# Estimates from a network trained on simulations

| formula | theory | interface energy [J/m²] |
|---|---|---|
| Pd2B/GaAs(110) Schottky contact | ML-r2SCAN meta-GGA | 0.6 |